We used a machine-learned model to estimate what the named method would give for every value below; these are not calculations or measurements. Some random noise has been added.

Based on ML-estimated HSE06, the binding energy (cost of moving the two defects far apart, all species neutral) for Cl at a site normally held by O directly beside Sb substituting for O in In2O3 (Ia-3) is estimated at about 1.0 eV.
Note that the ML-estimated HSE06 pair binding energy (neutral charge states, negative if unbound) for the N-on-O substitution next to an extra Sc atom between lattice sites in rhombohedral LaAlO3 is about 4.19 eV.
Within ML-estimated HSE06, the cumulative binding energy for the SnB3V cluster in Si (Fd-3m) (remark: all defects neutral) comes to about 2.9 eV.
Note on the O_i defect held at a single GaV defect in Ge (Fd-3m): neutral-interstitial binding energy with ML-estimated HSE06 is 2.2 eV.
For the interfacial segregation energy (energy at the preferred interface site, taking the semiconductor interior as zero) for an extra Ta atom between lattice sites at the Si(110) face beneath a layer of Nb2Se3 (relaxed from COD 2107255) (remark: an idealized interface), the ML-estimated r2SCAN value is -1.2 eV.
For Cr(110) deposited over 7.4e14 atoms/cm² of Zr on Ta-ended TaN(0001) (tungsten carbide structure) (remark: not checked against measurements), ML-estimated r2SCAN gives the separation energy per unit area (after relaxation, impurity kept on the side that minimizes the energy) as about 3.5 J/m².
Note on interstitial Nb with the S_Si substitutional defect as its nearest neighbour in SiGe, ordered as zinc blende (the real alloy is random): pairing energy (isolated neutral defects minus neutral pair, positive if bound) with ML-estimated HSE06 is 1.2 eV.
